Machine-learning estimates, not calculations

bixbyite In2O3 (Ia-3), As on In's site next to Hf on In's site / surrogate HSE06 / neutral-state association energy: 0.25 eV
4H-SiC, Pd_C-Sn_Si complex / ML-HSE06 / pair binding energy (Pd_C(+2) + Sn_Si(0) → Pd_C–Sn_Si(+2)): 0.28 eV
Hf0.5Zr0.5O2 in hafnia's polar orthorhombic form, with Hf and Zr in alternate (001) planes, Li_Zr-W_Zr pair / ML-predicted HSE06 / complex binding energy with E_F at mid-gap: 1.32 eV
β-Si3N4, Ga substituting for Si directly beside Ge at a site normally held by Si / ML-estimated HSE06 / neutral-state association energy: -0.02 eV